{"compound": "orthorhombic W-Hg-Nb compound W₅HgNb₈", "space_group": "No. 47", "method": "ML-r2SCAN", "resistivity at 300 K [μΩ cm]": 27.7}